# Machine-learning estimates (not simulated directly)

ML-DFT (r2SCAN) run on TiRu₄Zn₂Ge [No. 123] finished: reflectance (450 nm) = 50.9 %
ML-DFT (r2SCAN) run on CsSb₃Pd₃Se₇ [No. 14], at 300 K finished: heat capacity weighted anharmonic linewidth percent of frequency = 2.49
ML-DFT (r2SCAN) run on AgW₃O₉F [No. 62] finished: density = 7.27 g/cm³
ML-r2SCAN+rVV10 run on C₃₀H₂₈S₂ [No. 2] finished: hole density of states mass = 6.6 m_e